{"compound": "Sr2LaScO5", "space_group": "Pm", "system": "V_Sr", "method": "ML-DFT-HSE06", "remark": "further charges may be stable", "(+/0) donor level above the valence band [eV]": 0.63}
{"compound": "non-crystalline boron titanium oxide (Ti/(B+Ti) = 0.39)", "method": "ML-r²SCAN+rVV10", "remark": "a learned potential made the glass", "dens. [g/cc]": 2.75}